In place of calculations or measurements, all entries below give a machine-learned model's estimate of what the named method would yield. Some random noise has been added.

The predicted defect-pair binding energy for the nearest-neighbour configuration of one Pt atom in place of a host Si atom and the Sb_Ge substitutional defect in SiGe (remark: all defects neutral), using ML-predicted HSE06, is about 1.26 eV.
Going by ML-predicted HSE06, the defect-defect binding energy for a vacancy on the As sublattice adjacent to substitutional Ni on the B site in zinc-blende BAs (remark: all defects neutral) should be 3.3 eV.
Turning to germanium with substitutional Nb on the Ge site sitting right next to the Cr interstitial, the ML-predicted HSE06 pairing energy (isolated neutral defects minus neutral pair, positive if bound) amounts to 1.9 eV.
Property: relaxed work of separation (impurity left on the energetically preferred surface); system: a layer of Be(0001) on a substrate of Mo-ended rhombohedral MoB2-type MoB2(0001) with 9.6 H atoms per square nanometre sandwiched between them (remark: this method has passed no lab check, and failed one on pairs that react); ML-predicted r2SCAN+rVV10 value: 2.6 J/m².
For the work of separation (relaxed, with the impurity staying on whichever surface gives the lower energy) of the Na(110)-on-ruthenium diboride-type OsB2(110) interface carrying 9.0 atoms/nm² of O (remark: not checked against measurements), ML-predicted r2SCAN yields 2.17 J/m2.
Our ML-predicted HSE06 estimate of the binding energy (neutral pair relative to its separate neutral parts, positive if bound) for a single Co interstitial and a single Cl atom replacing Se on neighbouring sites in zinc-blende ZnSe is 0.7 eV.
Evaluating the work of separation for an overlayer of CoAl(110) on TiSi2(001) (C54 structure) with N at 2/3 monolayer coverage at the buried interface (remark: not checked against measurements) with ML-predicted r2SCAN gives 1.9 J/m2.
In this work, the defect-defect binding energy for a vacant In site paired with the Cr_In substitutional defect at nearest-neighbour distance in InP (remark: all defects neutral) at the ML-predicted HSE06 level is 0.60 eV.
Turning to a single Au interstitial adjacent to Si substituting for O in HfO2 (P21/c), the ML-predicted HSE06 binding energy (neutral pair relative to its separate neutral parts, positive if bound) amounts to 2.1 eV.
We consider one Hf atom adsorbed on the sheet and an adsorbed Na atom on neighbouring sites in monolayer MoSe2, for which the ML-predicted HSE06 complex binding energy (sum of the two neutral formation energies minus that of the neutral pair) is 2.6 eV.
Q: What is the ML-predicted r2SCAN segregation energy (dopant energy at the best interface site minus that inside the semiconductor) for a single Ni interstitial at the interface between amorphous Al0.9Mg0.1O1.45 and SiGe(001) (remark: an idealized interface; a learned potential made the glass)? A: -0.1 eV.
Result for the 1NN complex of interstitial Ru with the Sr-on-Si substitution in SiGe, ordered as zinc blende (the real alloy is random), ML-predicted HSE06 level, pair binding energy (energy of the isolated neutral defects minus that of the neutral pair): about 2.20 eV.
The ML-predicted r2SCAN+rVV10 value of the relaxed work of separation for the Ga(010)/WSi2(001) (molybdenum disilicide structure) junction incorporating 8.7e14 atoms/cm² of F (remark: this method has passed no lab check, and failed one on pairs that react) is 0.7 J/m².
If you need the pairwise binding energy for a single C atom replacing As adjacent to Ti at an interstitial site in AlAs (F-43m) (remark: all defects neutral), ML-predicted HSE06 gives 2.5 eV.
The interfacial segregation energy for substitutional P at the buried interface of Y2Au-covered Si(001) (remark: an idealized interface), according to ML-predicted r2SCAN, is about -0.96 eV.
When Ti-ended 211 MAX-type Ti2AlN(0001) covered first with Cl at 1.22 monolayer coverage and then with Tl(0001) (remark: this method has passed no lab check, and failed one on pairs that react) is treated with ML-predicted r2SCAN+rVV10, the impurity-modified work of separation is about 0.5 J/m².
ML-predicted r2SCAN | Au at an interstitial site at the plane of contact between Hf3Ge2 and Si(001) (remark: an idealized interface) | interfacial segregation energy | about -2.6 eV
Question: For bixbyite-type In2O3(110) coated with CuPd(110), with 12.4 atoms/nm² of Ti at the boundary (remark: this method failed a lab check: a work of adhesion's change between two substrates), what is the work of separation after relaxation in ML-predicted r2SCAN+rVV10? Answer: about 3.49 J/m².
